Surrogate-model predictions

LaInSe3 (Cmcm) by ML-r²SCAN+rVV10 -> Debye temperature 233 K
Cu6In12Ir2ScTh4Zr5 (P4/mmm, no. 123) by ML-r2SCAN meta-GGA -> Debye temperature 289 K